Machine-learning estimates, not calculations

Crystal, Functional, Remark, W_sep [J/m^2]
P-6m2 WC(11-20) on P63/mmc Tm(10-10), ML-predicted r²SCAN+rVV10, -, 4
film of cubic Cu3VS4(110) on cubic InAs(110), ML-predicted r²SCAN+rVV10, -, 0.7
film of C15 PrMg2(100) on orthorhombic BaTiO3(100), ML-predicted r²SCAN+rVV10, this method failed a lab check: work of separation, 2.4
film of tetragonal TiAl(101) on orthorhombic Gd3GaO6(110), ML-predicted r²SCAN+rVV10, this method failed a lab check: work of separation, 1.6
film of rhombohedral BaSnF6(11-20) on rutile CoF2(110), ML-predicted r²SCAN+rVV10, -, 0.9
I41/amd Sn(110) on F-43m BN(110), ML-predicted r²SCAN+rVV10, this method failed a lab check: work of separation, 0.4
film of monoclinic Ag2SiS3(001) on orthorhombic InI(010), ML-predicted r²SCAN+rVV10, -, 0.4
film of cubic NbN(100) on NaCl-type HoN(100), ML-predicted r²SCAN+rVV10, this method failed a lab check: work of separation, 1.5
film of hexagonal Mn5Ge3(10-10) on monoclinic MgWO4(010), ML-predicted r²SCAN+rVV10, this method failed a lab check: work of separation, 0.5
Pm-3m TiRu(110) on C2/m NbTe2(20-1), ML-predicted r²SCAN+rVV10, -, 2
P6/mmm NbB2(10-11) on R-3m RbSmSe2(10-14), ML-predicted r²SCAN+rVV10, this method failed a lab check: work of separation, 0.9
Fm-3m Rh(111) on Fm-3m Cs2TeBr6(111), ML-predicted r²SCAN+rVV10, this method failed a lab check: work of separation, 0.6
film of α-MoGe2(101) on cubic LaRu2(100), ML-predicted r²SCAN+rVV10, -, 3.3
film of marcasite-type CuSe2(101) on L21 Co2MnAl(100), ML-predicted r²SCAN+rVV10, -, 3
film of CsCl-type PrHg(110) on loellingite FeAs2(010), ML-predicted r²SCAN+rVV10, this method failed a lab check: work of separation, 2
film of orthorhombic Zr2Se(100) on hexagonal Ru(0001), ML-predicted r²SCAN+rVV10, -, 2.9